Surrogate-model predictions

Crystal & System & Method & Result \\
\hline
monoclinic ZrO2 & oxygen-vacancy-assisted migration of oxygen-site selenium, charge state -2 & ML-estimated r²SCAN & migration barrier 3.1 eV \\
alpha-GaN & Ti_Ga–C_Ga complex & ML-estimated HSE & binding energy (positive if they attract) (C_Ga(+1) + Ti_Ga(0) → C_Ga–Ti_Ga(+1)) 0.43 eV \\